| crystal | symmetry | system | functional | result |
|---|---|---|---|---|
| LaScZr4 | F-43m | - | ML-r²SCAN | DOS(EF) 1.33 per eV per atom |
| Ca3CdO4 | Pmn2_1 | (110) surface plane, from the bulk band edges | ML-HSE | EA 1.52 eV |